# Predictions of a model fitted to DFT for materials that may not exist (not simulated directly)

| Compound | Space group | Method | dip position in the reflection spectrum [nm] |
|---|---|---|---|
| MnMo<sub>6</sub>V<sub>5</sub> | #71 | ML-r2SCAN | 421 |